{"formula": "Co12Ir23Ni65 metallic glass", "xc": "ML-DFT-r2SCAN", "remark": "a learned potential made the glass; the modulus is about 15% above a fully relaxed glass's", "elastic modulus (E) [GPa]": 147}
{"formula": "Au5GaSi", "sg": "P4/mmm", "xc": "ML-DFT-HSE06", "estimated E_gap [eV]": 0.00}
{"formula": "Ba5Lu2Hf2O11F2", "sg": "I4/mmm", "xc": "ML-DFT-r2SCAN", "estimated E_gap [eV]": 3.81}
{"formula": "ZrIr3/Ge(110) interface", "xc": "ML-r2SCAN with HSE06 band edges", "remark": "this method failed a lab check", "barrier height ΦBn [eV]": 0.52}
{"formula": "LiZr3Sn3S5", "sg": "Ima2", "case": "(010) surface", "xc": "an ML model of the study of adsorption in HSE06+D4 (starting from r2SCAN's structures)", "energy of adsorption of CO from the D4-corrected HSE06 hybrid functional [eV]": -0.59}
{"formula": "trigonal ordered Ta0.25Nb0.75Zn2 (01-12) surface", "sg": "P3m1", "xc": "ML-DFT-r2SCAN", "work function Φ [eV]": 4.32}
{"formula": "Pt(111)/FeSi-type CoSi(110)", "xc": "ML-r2SCAN+rVV10", "remark": "this method failed a lab check", "interface separation energy [J m-2]": 3.94}
{"formula": "orthorhombic Pt4NaS4O", "sg": "Fdd2", "case": "at 300 K", "xc": "ML-DFT-r2SCAN", "isotopically pure lattice thermal conductivity [W/(m K)]": 4.6}
{"formula": "Mg2La/SiGe(100) interface", "xc": "ML-DFT-r2SCAN", "interface energy [J m-2]": -0.68}
{"formula": "zircon-type ThGeO4 (112) surface", "xc": "ML-DFT-r2SCAN", "ionisation energy [eV]": 6.82}
{"formula": "Ti4RhIn3", "sg": "Cmcm", "xc": "ML-DFT-r2SCAN", "bulk elastic modulus [GPa]": 112}
{"formula": "SrAl9ZrO15(BO3)", "sg": "P63", "xc": "ML-DFT-r2SCAN", "static εr": 10.9}
{"formula": "Au(111)/Fe2P-type Pd2Si(0001)", "xc": "ML-r2SCAN+rVV10", "remark": "this method failed a lab check", "interface separation energy [J m-2]": 2.43}
{"formula": "GaAs1−xSbx (x = 0.3125)/InxAl1−xAs (x = 0.0625) heterostructure, strained to In0.75Al0.25As (001)", "xc": "ML-HSE06 with spin–orbit coupling", "remark": "this method failed a lab check", "conduction band offset ΔEc (positive if lower in GaAs0.6875Sb0.3125) [eV]": 0.42}
{"formula": "orthorhombic Si4Ge4As3P3", "sg": "Imm2", "xc": "ML-DFT-r2SCAN", "bulk elastic modulus [GPa]": 56}
{"formula": "Ni3B/InAlAs2(110) interface", "xc": "ML-r2SCAN with HSE06 band edges", "remark": "this method failed a lab check", "barrier height ΦBn [eV]": 0.49}
{"formula": "cubic ScAl3(110) deposited on cubic CaS(100)", "xc": "ML-r2SCAN+rVV10 with HSE06 band edges", "remark": "this method failed a lab check", "barrier height ΦBn [eV]": 0.58}
{"formula": "cubic AuHf (110) surface", "sg": "Pm-3m", "xc": "ML-DFT-PBEsol", "work function Φ [eV]": 4.24}
{"formula": "amorphous Ta59Mo26B15 at 2.250 g/cm³", "xc": "ML-r2SCAN+rVV10", "remark": "a learned potential made the glass", "formation energy per atom [eV per atom]": 0.11}
{"formula": "orthorhombic YLaO3", "sg": "Pnma", "xc": "ML-HSEsol", "estimated E_gap [eV]": 6.42}
{"formula": "Pd3Mo on amorphous SiO2", "xc": "ML-DFT-r2SCAN", "remark": "a learned potential made the glass", "ideal work of separation with unrelaxed surfaces [J m-2]": 0.38}
{"formula": "orthorhombic Sn2Ni3O7 (110) surface", "sg": "Cmc2_1", "xc": "ML-DFT-r2SCAN", "surface energy σ [J m-2]": 1.49}
{"formula": "Zr2ZnTiN", "sg": "R-3m", "xc": "ML-DFT-r2SCAN", "estimated E_gap [eV]": 0.00}
{"formula": "orthorhombic SnMnBaS4", "sg": "Fdd2", "xc": "ML-r2SCAN+rVV10", "formation enthalpy [eV per atom]": -1.28}
{"formula": "P42/mnm MgH2(110) on Fd-3m Si(110)", "xc": "ML-r2SCAN+rVV10 with HSE06 band edges", "valence band offset ΔEv (positive if lower in Si) [eV]": -2.71}
{"formula": "orthorhombic OsNi (011) surface", "sg": "Pmma", "xc": "ML-RPBE", "RPBE adsorption energy of H [eV]": -0.53}
{"formula": "Ag2AuSbSe4", "sg": "I-4", "xc": "ML-DFT-HSE06", "estimated E_gap [eV]": 0.07}
{"formula": "tetragonal HfInScS5", "sg": "I4_1md", "xc": "ML-r2SCAN and r2SCAN+rVV10", "ion-clamped dielectric constant": 6.75}
{"formula": "tetragonal BPO4", "sg": "I-4", "case": "Cl_O center", "xc": "ML-DFT-HSE06", "remark": "further charges may be stable", "donor level (0/+1) above Ev [eV]": 5.73}
{"formula": "LaRh2/Si(110) interface, with In segregated at the interface", "xc": "ML-r2SCAN with HSE06 band edges", "remark": "this method failed a lab check", "barrier height ΦBn [eV]": 0.59}
{"formula": "monoclinic C14H16N2O6S2 (100) surface", "sg": "P2_1/c", "xc": "ML-r2SCAN+U", "surface energy σ [J m-2]": 0.08}
{"formula": "rhombohedral Nb2ZrO5", "sg": "R-3", "case": "H_i center", "xc": "ML-DFT-HSE06", "remark": "further charges may be stable", "donor level (0/+1) above Ev [eV]": 0.80}